Formula  Functional  Remark  Result
film of BeS(110) on Ag2MoO4(110)  ML-r2SCAN+rVV10 with HSE06 band edges  -  VBO (BeS relative to Ag2MoO4) 0.22 eV
amorphous Te53As22Sb18Se7  ML-r2SCAN+rVV10  a learned potential made the glass  tensile modulus 20.1 GPa